1. vanadium fluoride (V2F3) (C2/m): ML-r2SCAN electron DOS effective mass 4.1 m_0
2. Li8P2S (Immm): ML-r2SCAN electron DOS effective mass 0.65 m_0
3. Sr3AlP3 (Pnma): ML-r²SCAN+rVV10 electron DOS effective mass 0.55 m_0
4. zinc bismuth scandium sulfide (Zn2Bi3ScS8) (R-3m): ML-r2SCAN electron DOS effective mass 0.45 m_0
5. Ba15Ca8Ir7OsO48 (P2/m): ML-r2SCAN electron DOS effective mass 4.5 m_0
6. strontium vanadium oxide (Sr3V5O12) (Imma): ML-r²SCAN+U electron DOS effective mass 3.8 m_0
7. Rb2CuBr5 (Fmm2): ML-r²SCAN+U+rVV10 electron DOS effective mass 3.7 m_0
8. strontium beryllium tin telluride (Sr4Be2SnTe7) (P-1): ML-r²SCAN+rVV10 electron DOS effective mass 1.24 m_0
9. CePaSe4 (I41/amd): ML-r2SCAN electron DOS effective mass 7.0 m_0
10. HfSiSb2SO6 (R-3): ML-r²SCAN+rVV10 electron DOS effective mass 1.87 m_0
11. Ba2UNpO6 (Fm-3m): ML-r2SCAN electron DOS effective mass 4.2 m_0
12. C12H6O4Zn2 (P21/c): ML-r²SCAN+rVV10 electron DOS effective mass 6.2 m_0